Estimated by a model fitted to DFT

{"compound": "zinc-blende AlAs", "space_group": "F-43m", "system": "interstitial Na next to interstitial Ni", "method": "surrogate HSE06", "complex binding energy for neutral defects (positive = bound) [eV]": 0.13}